A fitted model's guesses for possibly hypothetical materials:

With ML-r2SCAN+U, we obtain for CuCoO2 (#166) (at 300 K) a four-phonon share of heat-carrying phonon scattering in per cent of 11.
Calculations on AgPb4O4Br (#147) (at 300 K) with ML-r2SCAN+rVV10 yield a four-phonon share of heat-carrying phonon scattering in per cent of 15.